Properties predicted by machine learning for real and hypothetical materials (not simulated directly):

InPd2F7 in #20, Pd-on-F antisite defect by ML-DD-RSH-CAM (remark: further charges may be stable) → (-/0) acceptor level above the valence band 4.19 eV
Sr5Sb2As in #62, native As interstitial by ML-r2SCAN with HSE06 band edges (remark: further charges may be stable) → (-/0) acceptor level above the valence band 0.38 eV
GaSc3Te6 in #36, Co replacing Sc by ML-r2SCAN+rVV10 with HSE06 band edges (remark: further charges may be stable) → (-/0) acceptor level above the valence band 0.12 eV
ZrTl8Bi14Te31Au8 in #26, Sb replacing Bi by ML-r2SCAN+rVV10 with HSE06 band edges (remark: further charges may be stable) → (-/0) acceptor level above the valence band 0.80 eV
Mg3Se2S in #194, S-on-Mg antisite defect by ML-HSE06 (remark: further charges may be stable) → (-/0) acceptor level above the valence band 1.80 eV
lanthanum tantalate in #14, Mn replacing Ta by ML-r2SCAN with HSE06 band edges (remark: further charges may be stable) → (-/0) acceptor level above the valence band 1.25 eV
beryllium oxide in #186, Sc replacing Be by ML-HSE06 (remark: further charges may be stable) → (-/0) acceptor level above the valence band 8.08 eV
copper indium sulfide in #122, missing Cu atom by ML-r2SCAN with HSE06 band edges (remark: further charges may be stable) → (-/0) acceptor level above the valence band 0.04 eV
ZnCu2GeSe2S2 in #31, Bi replacing Se by ML-HSE06 (remark: further charges may be stable) → (-/0) acceptor level above the valence band 0.80 eV
ThZn2Na2H6 in #62, missing H atom by ML-r2SCAN with HSE06 band edges (remark: further charges may be stable) → (-/0) acceptor level above the valence band 1.49 eV
YNa2KSi6O15 in #74, Al replacing Si by ML-DD-RSH-CAM (remark: further charges may be stable) → (-/0) acceptor level above the valence band 3.60 eV
Ca3Al2P4 in C2/c, Li on Ca's site by ML-HSE06 (remark: further charges may be stable) → (-/0) acceptor level above the valence band 0.01 eV
BeZnGe2As4 in I-4, Li on Be's site by ML-HSE06 (remark: further charges may be stable) → (-/0) acceptor level above the valence band 0.03 eV
Sb2TeS2 in #62, N replacing S by ML-DD-RSH-CAM (remark: further charges may be stable) → (-/0) acceptor level above the valence band 0.00 eV
SrZrP2O8 in #2, Zn replacing Sr by ML-HSE06 (remark: further charges may be stable) → (-/0) acceptor level above the valence band 4.90 eV
monoclinic samarium oxide, missing O atom by ML-r2SCAN with HSE06 band edges (remark: further charges may be stable; 4f levels left out) → (-/0) acceptor level above the valence band 4.89 eV